Calculated results with some random noise added

Calculations on the first-neighbour pair formed by a single Hf atom replacing In and the Si-on-In substitution in c-In2O3 with approximate HSE06 yield a binding energy (positive if they attract) (Fermi level at the host's own trapped hole's level) of 0.29 eV.
Calculations on a nearest-neighbor pair of the antimony vacancy and gallium at an antimony site in zinc-blende GaSb with approximate HSE06 (remark: Ga_Sb–v_Sb(0) may not be converged; Ga_Sb–v_Sb can rearrange into a lower defect; Ga_Sb(0) may not be converged; v_Sb can rearrange into a lower defect) yield a binding energy (positive if they attract) (Fermi level at the valence band's top) of 0.34 eV.